| crystal | symmetry | case | method | remark | defect formation energy E^f for a mid-gap Fermi level [eV] |
|---|---|---|---|---|---|
| Ag2 Ba2 Se4 Te3 Tl2 | P-1, triclinic | Se_Tl defect, growth conditions most conducive to defect formation | ML-r2SCAN+rVV10 with HSE06 band edges | further charges may be stable | 1.0 |